Surrogate-model predictions

When the Na$_{2}$PtO$_{2}$(011)/rhombohedral Al$_{2}$O$_{3}$(0001) interface is calculated with ML-estimated r²SCAN+rVV10, the ideal work of separation (W$_{sep}$) is 1.7 J/m2. We ran ML-estimated r²SCAN+rVV10 on C2/m TaTe2(20-1) on P-6m2 ZrTe(10-11) and found that its ideal work of separation (W$_{sep}$) is 1.26 J/m2. When the Gd$_{2}$BiO$_{2}$(103)/Au(100) interface is calculated with ML-estimated r²SCAN+rVV10, the ideal work of separation (W$_{sep}$) is 1.45 J/m2. When the cubic ZnS(110)/ZnGeN$_{2}$(010) interface is calculated with ML-estimated r²SCAN+rVV10, the ideal work of separation (W$_{sep}$) is 0.83 J/m2. We ran ML-estimated r²SCAN+rVV10 on the TbTe(100)/Na$_{2}$PtO$_{2}$(011) interface (remark: this method failed a lab check: work of separation) and found that its ideal work of separation (W$_{sep}$) is 0.53 J/m2. When the MgS(100)/Ca$_{3}$BN$_{3}$(110) interface is calculated with ML-estimated r²SCAN+rVV10, the ideal work of separation (W$_{sep}$) is 0.83 J/m2. We ran ML-estimated r²SCAN+rVV10 on the ScAl$_{3}$(100)/PdAs$_{2}$(100) interface and found that its ideal work of separation (W$_{sep}$) is 2.39 J/m2. When the PdGa(100)/Ta$_{5}$Si$_{3}$(211) interface is calculated with ML-estimated r²SCAN+rVV10, the ideal work of separation (W$_{sep}$) is 3.18 J/m2. We ran ML-estimated r²SCAN+rVV10 on Fd-3m YRh2(100) on Pm-3m VIr3(100) and found that its ideal work of separation (W$_{sep}$) is 5.11 J/m2. When the SnO$_{2}$(100)/Ba$_{2}$HfS$_{4}$(001) interface is calculated with ML-estimated r²SCAN+rVV10, the ideal work of separation (W$_{sep}$) is 0.99 J/m2. We ran ML-estimated r²SCAN+rVV10 on the CaTi$_{2}$O$_{4}$(010)/Ta$_{2}$C(10$\bar{1}$0) interface and found that its ideal work of separation (W$_{sep}$) is 4.05 J/m2. When the CuAl$_{2}$(101)/CaGeN$_{2}$(110) interface is calculated with ML-estimated r²SCAN+rVV10 (remark: this method failed a lab check: work of separation), the ideal work of separation (W$_{sep}$) is 1.63 J/m2. We ran ML-estimated r²SCAN+rVV10 on the SrTl(110)/La$_{2}$O$_{2}$S(01$\bar{1}$1) interface (remark: this method failed a lab check: work of separation) and found that its ideal work of separation (W$_{sep}$) is 0.77 J/m2. We ran ML-estimated r²SCAN+rVV10 on the La$_{2}$BiO$_{2}$(103)/Ho(0001) interface and found that its ideal work of separation (W$_{sep}$) is 1.99 J/m2. When Co(0001) on Si3N4(10−10) (β-silicon nitride structure) is calculated with ML-estimated r²SCAN+rVV10 (remark: this method failed its lab check), the separation work is 2.56 J/m2. When the ScS(100)/CaHI(001) interface is calculated with ML-estimated r²SCAN+rVV10 (remark: this method failed a lab check: work of separation), the ideal work of separation (W$_{sep}$) is 0.23 J/m2. We ran ML-estimated r²SCAN+rVV10 on the MgO(100)/CuBS$_{2}$(103) interface and found that its ideal work of separation (W$_{sep}$) is 0.52 J/m2. When the V$_{3}$Sb(110)/GeAsSe(001) interface is calculated with ML-estimated r²SCAN+rVV10 (remark: this method failed a lab check: work of separation), the ideal work of separation (W$_{sep}$) is 3.52 J/m2. We ran ML-estimated r²SCAN+rVV10 on the LaScO$_{3}$(100)/LiH(100) interface and found that its ideal work of separation (W$_{sep}$) is 0.62 J/m2. We ran ML-estimated r²SCAN+rVV10 on the Re(0001)/Zn$_{2}$PN$_{3}$(100) interface (remark: this method failed a lab check: work of separation) and found that its ideal work of separation (W$_{sep}$) is 2.44 J/m2. When the Ir$_{2}$Si(100)/Cu$_{3}$VSe$_{4}$(100) interface is calculated with ML-estimated r²SCAN+rVV10 (remark: this method failed a lab check: work of separation), the ideal work of separation (W$_{sep}$) is 2.01 J/m2. When the hexagonal Co(10$\bar{1}$0)/AgScO$_{2}$(01$\bar{1}$2) interface is calculated with ML-estimated r²SCAN+rVV10 (remark: this method failed a lab check: work of separation), the ideal work of separation (W$_{sep}$) is 1.52 J/m2. We ran ML-estimated r²SCAN+rVV10 on the FeSe$_{2}$(101)/TiNiSn(110) interface and found that its ideal work of separation (W$_{sep}$) is 2.36 J/m2. When Ce(001) deposited on anatase-type TiO$_{2}$(001) is calculated with ML-estimated r²SCAN+rVV10 (remark: this method failed a lab check: a work of adhesion's change between two substrates), the separation work is 2.55 J/m2. We ran ML-estimated r²SCAN+rVV10 on the Co$_{2}$Si(100)/Ga(001) interface and found that its ideal work of separation (W$_{sep}$) is 3.48 J/m2. When the CoB(210)/Ru$_{2}$Si(001) interface is calculated with ML-estimated r²SCAN+rVV10, the ideal work of separation (W$_{sep}$) is 3.94 J/m2. We ran ML-estimated r²SCAN+rVV10 on the MoSi$_{2}$(110)/RuO$_{2}$(100) interface and found that its ideal work of separation (W$_{sep}$) is 2.88 J/m2. When P4/mmm MnIr(110) on P-3m1 La2O3(01-11) is calculated with ML-estimated r²SCAN+rVV10 (remark: this method failed a lab check: work of separation), the ideal work of separation (W$_{sep}$) is 1.71 J/m2. We ran ML-estimated r²SCAN+rVV10 on the ZrB$_{12}$(100)/HfSe$_{3}$(101) interface (remark: this method failed a lab check: work of separation) and found that its ideal work of separation (W$_{sep}$) is 1.3 J/m2. When the LuPO$_{4}$(110)/AgCu$_{2}$PS$_{4}$(110) interface is calculated with ML-estimated r²SCAN+rVV10, the ideal work of separation (W$_{sep}$) is 0.54 J/m2. We ran ML-estimated r²SCAN+rVV10 on the monoclinic MoO$_{2}$(10$\bar{1}$)/Pt$_{3}$Si(110) interface and found that its ideal work of separation (W$_{sep}$) is 1.85 J/m2. When the Ir(110)/rhombohedral CuAlO$_{2}$(11$\bar{2}$0) interface is calculated with ML-estimated r²SCAN+rVV10 (remark: this method failed a lab check: work of separation), the ideal work of separation (W$_{sep}$) is 2.28 J/m2.